| crystal | functional | remark | electron barrier from the first layer into the second [eV] |
|---|---|---|---|
| junction between In0.5Al0.5As0.375Sb0.625 and InAs on GaSb(001) | ML-HSE06+SOC | this method failed a lab check | -1.0 |
| junction between Al0.25Ga0.75As0.25Sb0.75 and InxGa1−xAs (x = 0.5) on GaSb(110) | ML-HSE06+SOC | this method failed a lab check | -0.9 |
| junction between InxAl1−xN (x = 0.1875) and In0.3125Al0.5625Ga0.125N on GaN(0001) | ML-HSE06+SOC | this method failed a lab check | -0.6 |
| junction between InxAl1−xSb (x = 0.1875) and InAs1−xPx (x = 0.375) on GaSb(110) | ML-HSE06+SOC | this method failed a lab check | -1.2 |
| In0.0625Al0.6875Ga0.25N/GaN on Al0.75Ga0.25N(0001) | ML-HSE06+SOC | this method failed a lab check | -0.6 |
| junction between In0.75Ga0.25As0.75Sb0.25 and In0.6875Ga0.3125As0.5Sb0.5 on InP(001) | ML-HSE06+SOC | this method failed a lab check | 0.2 |
| junction between In0.5Ga0.5As0.25P0.75 and InxGa1−xP (x = 0.75) on GaAs(001) | ML-HSE06+SOC | this method failed a lab check | -0.1 |
| junction between In0.75Ga0.25As0.9375P0.0625 and In0.375Al0.625As0.375Sb0.625 on InAs(001) | ML-HSE06+SOC | this method failed a lab check | 1.1 |
| junction between Si1−xGex (x = 0.34375) and Si1−xSnx (x = 0.0625) on Si(110) | ML-HSE06+SOC | this method failed a lab check | -0.2 |
| junction between InxGa1−xSb (x = 0.5) and InAs on InP(001) | ML-HSE06+SOC | this method failed a lab check | -0.8 |
| junction between InxGa1−xP (x = 0.875) and Hg0.0625Zn0.75Cd0.1875S0.25Se0.75 on GaAs(110) | ML-HSE06+SOC | this method failed a lab check | -0.1 |
| GaAs0.25Sb0.75/GaAs0.1875Sb0.8125 on InP(001) | ML-HSE06+SOC | this method failed a lab check | 0.1 |
| In0.8125Al0.1875Sb/InAs0.75Sb0.25 on In0.25Al0.75Sb(001) | ML-HSE06+SOC | this method failed a lab check | -0.9 |
| In0.6875Al0.3125P/ZnSe on InP(001) | ML-HSE06+SOC | this method failed a lab check | -0.1 |
| In0.625Al0.25Ga0.125As/GaAs0.375Sb0.625 on GaSb(001) | ML-HSE06+SOC | this method failed a lab check | 0.2 |
| junction between InxGa1−xSb (x = 0.3125) and AlAs on In0.25Al0.75Sb(110) | ML-HSE06+SOC | this method failed a lab check | -0.2 |
| In0.4375Al0.5625As/Al0.125Ga0.875As0.1875Sb0.8125 on GaAs(110) | ML-HSE06+SOC | this method failed a lab check | 0.0 |
| AlAs0.6875P0.3125/InP0.8125Sb0.1875 on InP(001) | ML-HSE06+SOC | this method failed a lab check | -0.2 |
| Al0.6875Ga0.3125As0.9375Sb0.0625/In0.5Al0.5P on GaAs(001) | ML-HSE06+SOC | this method failed a lab check | -0.1 |
| junction between ZnS1−xTex (x = 0.6875) and InxAl1−xAs (x = 0.6875) on GaAs(001) | ML-HSE06+SOC | this method failed a lab check | -0.6 |
| junction between CdSe and AlxGa1−xSb (x = 0.8125) on ZnTe(001) | ML-HSE06+SOC | this method failed a lab check | 1.3 |
| junction between ZnxCd1−xSe (x = 0.375) and InxAl1−xAs (x = 0.3125) on InP(001) | ML-HSE06+SOC | this method failed a lab check | 0.7 |
| In0.25Al0.75N/In0.375Al0.5Ga0.125N on Al0.75Ga0.25N(0001) | ML-HSE06+SOC | this method failed a lab check | -0.6 |
| junction between In0.25Al0.125Ga0.625As and InxGa1−xAs (x = 0.5) on GaAs(001) | ML-HSE06+SOC | this method failed a lab check | -0.3 |
| GaAs0.125Sb0.875/Al0.6875Ga0.3125As0.875P0.125 on InAs0.875P0.125(001) | ML-HSE06+SOC | this method failed a lab check | -0.1 |
| Al0.0625Ga0.9375As0.3125P0.6875/AlAs0.125P0.625Sb0.25 on GaP(110) | ML-HSE06+SOC | this method failed a lab check | -0.7 |
| GaAs/Zn0.375Mg0.625S on GaAs(001) | ML-HSE06+SOC | this method failed a lab check | 0.4 |
| junction between In0.3125Al0.6875As0.0625P0.9375 and Zn0.375Mg0.625S0.875Se0.125 on Ge(110) | ML-HSE06+SOC | this method failed a lab check | 0.2 |
| In0.4375Ga0.5625As/AlP on GaP(110) | ML-HSE06+SOC | this method failed a lab check | 0.1 |
| junction between In0.1875Ga0.8125As0.25Sb0.75 and GaSb on InP(001) | ML-HSE06+SOC | this method failed a lab check | 0.3 |
| In0.1875Ga0.8125As0.3125Sb0.6875/GaSb on GaSb(001) | ML-HSE06+SOC | this method failed a lab check | 0.4 |
| junction between GaAs and AlxGa1−xAs (x = 0.0625) on GaP(110) | ML-HSE06+SOC | this method failed a lab check | 0.0 |